compound	space group	system	functional	formation enthalpy [eV]
tetragonal Fe4Ni5In10	I4/m, no. 87	neutral Fe vacancy defect, Fe-rich	ML-r²SCAN	-0.1